Fe5Si3/Si(001) metal-semiconductor junction, with Au segregation | ML-r2SCAN with HSE06 band edges (remark: this method failed a lab check) | electron barrier 0.63 eV
TaAl3P2O12 (Pnn2) | ML-r2SCAN | formation energy -2.93 eV per atom
RbGaF3 (P4/nmm) | ML-r2SCAN | hole mass 1.90 m_e
amorphous Ta26.7Zn3.3O70 | ML-r2SCAN+rVV10 (remark: a learned potential made the glass) | formation energy -2.93 eV/atom
Ru16GeAl11O47(O2) (P1) | ML-HSE06 | predicted band gap 1.17 eV
In0.5625Al0.4375P/Si0.71875Ge0.28125 on InP(001) | ML-HSE06 with spin–orbit coupling (remark: this method failed a lab check) | electron barrier from the first layer into the second -0.67 eV
stack of two Ta3SeI7 monolayers | ML-r2SCAN+rVV10 (remark: this method failed a lab check) | work of separation 0.264 J/m²
Zr2Co/SiGe(001) metal-semiconductor junction | ML-r2SCAN with HSE06 band edges (remark: this method failed a lab check) | electron barrier 0.47 eV
Cd0.9375Mg0.0625S0.1875Se0.6875Te0.125/AlAs0.5Sb0.5 on Al0.1875Ga0.8125Sb(110) | ML-HSE06 with spin–orbit coupling (remark: this method failed a lab check) | electron barrier from the first layer into the second 0.94 eV
Y2Ir3Ge (P63/mmc), (10-12) slab | ML-PBEsol | work function 3.31 eV
Mo3C2 (C2/m) | ML-r2SCAN | predicted band gap 0.00 eV
Ni3B/4H-SiC(000-1) metal-semiconductor junction | ML-r2SCAN with HSE06 band edges (remark: this method failed a lab check) | electron barrier 1.25 eV
CdPaI2F6 (Cmmm) | ML-r2SCAN+rVV10 | formation energy -2.82 eV per atom
PbLa6O4(VO4)4 (P-1) | ML-r2SCAN | electronic permittivity 4.33
amorphous C50Si21N21H8 at 2.856 g/cm³ | ML-r2SCAN+rVV10 (remark: a learned potential made the glass) | formation energy -0.06 eV/atom
CuICl (P-1) | ML-r2SCAN+rVV10 | electron effective mass 2.61 electron masses